a-ZrIrTi (atomic ratio Zr:Ir:Ti = 51:34:15) was studied in ML-r2SCAN (remark: a learned potential made the glass; the modulus is about 15% above a fully relaxed glass's), where its Young's modulus of elasticity equals 96 GPa. amorphous Nb69As31 oxynitride with 32% N was studied in ML-r2SCAN+rVV10 (remark: a learned potential made the glass), where its Young's modulus of elasticity equals 92 GPa. Within ML-r2SCAN+rVV10, amorphous La47Hf33Al20 oxide (remark: a learned potential made the glass) is found to have a Young's modulus of elasticity of 103 GPa. melt-quenched amorphous GaSiTe (atomic ratio Ga:Si:Te = 20:35:45) was studied in ML-r2SCAN+rVV10 (remark: a learned potential made the glass), where its Young's modulus of elasticity equals 38.3 GPa. melt-quenched amorphous Sn–In–Hf–B–O (14.7 at.% Sn, 10.4 at.% In, 6.1 at.% Hf, 4.7 at.% B and 64.2 at.% O) was studied in ML-r2SCAN+rVV10 (remark: a learned potential made the glass), where its Young's modulus of elasticity equals 118 GPa. Within ML-r2SCAN, a-NiAlSiP (atomic ratio Ni:Al:Si:P = 87:2:6:5) (remark: a learned potential made the glass; the modulus is about 15% above a fully relaxed glass's) is found to have a Young's modulus of elasticity of 125 GPa. Within ML-r2SCAN, amorphous Ni32W37B19P12 (remark: a learned potential made the glass; the modulus is about 15% above a fully relaxed glass's) is found to have a Young's modulus of elasticity of 203 GPa. Within ML-r2SCAN+rVV10, melt-quenched amorphous Zn–W–O (26.9 at.% Zn, 11.5 at.% W and 61.5 at.% O) (remark: a learned potential made the glass) is found to have a Young's modulus of elasticity of 61 GPa. Within ML-r2SCAN+rVV10, melt-quenched amorphous InTiPS (atomic ratio In:Ti:P:S = 63:24:11:2) (remark: a learned potential made the glass) is found to have a Young's modulus of elasticity of 60 GPa. a-CoScB (atomic ratio Co:Sc:B = 68:10:22) was studied in ML-r2SCAN (remark: a learned potential made the glass; the modulus is about 15% above a fully relaxed glass's), where its Young's modulus of elasticity equals 163 GPa. melt-quenched amorphous Zr–Sr–Si–O (26 at.% Zr, 8.3 at.% Sr, 1.8 at.% Si and 63.9 at.% O) was studied in ML-r2SCAN+rVV10 (remark: a learned potential made the glass), where its Young's modulus of elasticity equals 107 GPa. melt-quenched amorphous In–Al–Mg–O (23.4 at.% In, 14.9 at.% Al, 2 at.% Mg and 59.6 at.% O) was studied in ML-r2SCAN+rVV10 (remark: a learned potential made the glass), where its Young's modulus of elasticity equals 118 GPa. Within ML-r2SCAN+rVV10, amorphous Si85Al8Mo7 oxide (remark: a learned potential made the glass) is found to have a Young's modulus of elasticity of 66 GPa. Within ML-r2SCAN+rVV10, amorphous In88Si8Zn4 oxide (remark: a learned potential made the glass) is found to have a Young's modulus of elasticity of 105 GPa. melt-quenched amorphous GeTeSe (atomic ratio Ge:Te:Se = 17:33:50) was studied in ML-r2SCAN+rVV10 (remark: a learned potential made the glass), where its Young's modulus of elasticity equals 15.7 GPa. a-ZrCoLu (atomic ratio Zr:Co:Lu = 59:31:10) was studied in ML-r2SCAN (remark: a learned potential made the glass; the modulus is about 15% above a fully relaxed glass's), where its Young's modulus of elasticity equals 71 GPa. amorphous Fe55Al37Si8 was studied in ML-r2SCAN (remark: a learned potential made the glass; the modulus is about 15% above a fully relaxed glass's), where its Young's modulus of elasticity equals 143 GPa. melt-quenched amorphous TiSiB (atomic ratio Ti:Si:B = 46:33:21) was studied in ML-r2SCAN (remark: a learned potential made the glass; the modulus is about 15% above a fully relaxed glass's), where its Young's modulus of elasticity equals 178 GPa. melt-quenched amorphous B–In–Al–O (21.6 at.% B, 15.6 at.% In, 2.8 at.% Al and 60 at.% O) was studied in ML-r2SCAN+rVV10 (remark: a learned potential made the glass), where its Young's modulus of elasticity equals 81 GPa. amorphous Co56P33Te11 was studied in ML-r2SCAN (remark: a learned potential made the glass; the modulus is about 15% above a fully relaxed glass's), where its Young's modulus of elasticity equals 118 GPa. melt-quenched amorphous Sn–O–N (36.8 at.% Sn, 42.3 at.% O and 20.9 at.% N) was studied in ML-r2SCAN+rVV10 (remark: a learned potential made the glass), where its Young's modulus of elasticity equals 112 GPa. melt-quenched amorphous Zr–Ti–Hf–O (25.7 at.% Zr, 5.3 at.% Ti, 2.3 at.% Hf and 66.7 at.% O) was studied in ML-r2SCAN+rVV10 (remark: a learned potential made the glass), where its Young's modulus of elasticity equals 140 GPa. amorphous Mg57Ta35Cu8 was studied in ML-r2SCAN (remark: a learned potential made the glass; the modulus is about 15% above a fully relaxed glass's), where its Young's modulus of elasticity equals 68 GPa. amorphous Si70Ca30 oxynitride with 59% N was studied in ML-r2SCAN+rVV10 (remark: a learned potential made the glass), where its Young's modulus of elasticity equals 131 GPa. Within ML-r2SCAN+rVV10, melt-quenched amorphous WSbSe (atomic ratio W:Sb:Se = 7:9:84) (remark: a learned potential made the glass) is found to have a Young's modulus of elasticity of 14.7 GPa. melt-quenched amorphous Al–W–Hf–O (14.9 at.% Al, 10.4 at.% W, 7.1 at.% Hf and 67.6 at.% O) was studied in ML-r2SCAN+rVV10 (remark: a learned potential made the glass), where its Young's modulus of elasticity equals 85 GPa. Within ML-r2SCAN+rVV10, amorphous Ge28Sb11Se48Te13 (remark: a learned potential made the glass) is found to have a Young's modulus of elasticity of 20.0 GPa. melt-quenched amorphous AgGeTeSe (atomic ratio Ag:Ge:Te:Se = 7:20:45:28) was studied in ML-r2SCAN+rVV10 (remark: a learned potential made the glass), where its Young's modulus of elasticity equals 22.0 GPa. Within ML-r2SCAN+rVV10, melt-quenched amorphous Al–Sr–O (35.7 at.% Al, 5.3 at.% Sr and 58.9 at.% O) (remark: a learned potential made the glass) is found to have a Young's modulus of elasticity of 126 GPa. Within ML-r2SCAN+rVV10, amorphous Hf62Ca22Ba16 oxide (remark: a learned potential made the glass) is found to have a Young's modulus of elasticity of 97 GPa. Within ML-r2SCAN+rVV10, melt-quenched amorphous SbPTe (atomic ratio Sb:P:Te = 52:34:14) (remark: a learned potential made the glass) is found to have a Young's modulus of elasticity of 31.7 GPa. melt-quenched amorphous Si–Sr–O–N (30.8 at.% Si, 9.7 at.% Sr, 35.7 at.% O and 23.8 at.% N) was studied in ML-r2SCAN+rVV10 (remark: a learned potential made the glass), where its Young's modulus of elasticity equals 102 GPa.